| compound | functional | remark | conduction-band offset (second layer minus the first layer) [eV] |
|---|---|---|---|
| Ga$_{0.5}$In$_{0.5}$As/In$_{0.0625}$Al$_{0.1875}$Ga$_{0.75}$As heterojunction, strained to InAs (001) | ML-HSE06+SOC | this method failed a lab check | 0.27 |
| Al$_{0.625}$In$_{0.375}$P/GaP$_{0.5}$As$_{0.5}$ heterojunction, strained to In$_{0.125}$Ga$_{0.875}$As (001) | ML-HSE06+SOC | this method failed a lab check | 0.16 |
| In$_{0.75}$Ga$_{0.25}$As$_{0.875}$P$_{0.125}$/Al$_{0.4375}$In$_{0.5625}$As heterojunction, strained to InP (001) | ML-HSE06+SOC | this method failed a lab check | 0.50 |
| Al$_{0.8125}$Ga$_{0.1875}$As$_{0.875}$Sb$_{0.125}$/Ge$_{0.5}$Si$_{0.5}$ heterojunction, strained to Si (001) | ML-HSE06+SOC | this method failed a lab check | 0.03 |
| Cd$_{0.8125}$Hg$_{0.1875}$Se/InP heterojunction, strained to ZnTe (001) | ML-HSE06+SOC | this method failed a lab check | 0.41 |
| Cd$_{0.5}$Zn$_{0.5}$Se/GaSb$_{0.75}$As$_{0.25}$ heterojunction, strained to In$_{0.375}$Al$_{0.625}$As (001) | ML-HSE06+SOC | this method failed a lab check | 0.47 |
| Ga$_{0.875}$Al$_{0.125}$As/Ga$_{0.25}$In$_{0.75}$P heterojunction, strained to InP (001) | ML-HSE06+SOC | this method failed a lab check | 0.05 |
| Ge$_{0.25}$Si$_{0.75}$/Ge$_{0.09375}$Si$_{0.90625}$ heterojunction, strained to In$_{0.32}$Ga$_{0.68}$As (110) | ML-HSE06+SOC | this method failed a lab check | -0.04 |